Surrogate-model predictions

1. zincblende Si₀.₅Ge₀.₅, interstitial H atom adjacent to an interstitial Li atom, an ordered alloy: ML-estimated HSE06 pair binding energy (positive if bound) for Fermi energy at the conduction band edge 0.79 eV
2. cubic indium oxide, C dopant on an O site adjacent to an interstitial vanadium atom: ML-HSE06 (remark: shallow levels aren't counted) (8+/7+) thermodynamic transition level above the valence band edge 0.83 eV
3. alpha-quartz germanium dioxide (P3₁21, no. 152), F dopant on an O site adjacent to an interstitial Ni atom: ML-predicted HSE06 pair binding energy (positive if bound) for (F_O–Niᵢ)• formed from F_O• + Niᵢ× 0.57 eV
4. quartz (silica) (P3₂21, no. 154), Ge dopant on a Si site adjacent to a P dopant on an O site: surrogate HSE06 pair binding energy (positive if bound) for (Ge_Si–P_O)••• formed from Ge_Si× + P_O••• 2.11 eV
5. 2H-molybdenum disulfide (P6₃/mmc, no. 194), Zn dopant on a Mo site adjacent to an interstitial N atom: estimated HSE06 (remark: shallow levels aren't counted) (-/2-) thermodynamic transition level above the valence band edge 0.91 eV
6. 4H-silicon carbide, Fe dopant on a C site adjacent to a Zn dopant on a Si site: ML-predicted HSE06 (remark: shallow levels aren't counted) (2+/+) thermodynamic transition level above the valence band edge 0.28 eV
7. β-gallium oxide, Mg dopant on a Ga site adjacent to a P dopant on an O site: estimated HSE06 (remark: shallow levels aren't counted) (4+/2+) thermodynamic transition level above the valence band edge 1.84 eV
8. monoclinic zirconia, Ti dopant on a Zr site adjacent to a W dopant on a Zr site: estimated HSE06 (remark: shallow levels aren't counted) (+/0) thermodynamic transition level below the conduction band edge 1.73 eV
9. polar orthorhombic hafnium oxide (Pca2₁, no. 29), Br dopant on an O site adjacent to a La dopant on a Hf site: estimated HSE06 (remark: shallow levels aren't counted) (0/2-) thermodynamic transition level above the valence band edge 5.28 eV
10. rhombohedral LaAlO3 (R-3c), In on La's site next to Sr on Al's site: ML-predicted HSE06 pair binding energy (positive if bound) for (In_La–Sr_Al)• formed from In_La× + Sr_Al• 0.85 eV
11. Ge (germanium), substitutional N adjacent to an interstitial Mn atom: estimated HSE06 pair binding energy (positive if bound) for (N_Ge–Mnᵢ)× formed from N_Ge′ + Mnᵢ• 1.84 eV
12. cubic scandium oxide (Ia3̄, no. 206), N dopant on an O site adjacent to a Ta dopant on a Sc site: ML-predicted HSE06 pair binding energy (positive if bound) for (N_O–Ta_Sc)• formed from N_O′ + Ta_Sc•• 1.31 eV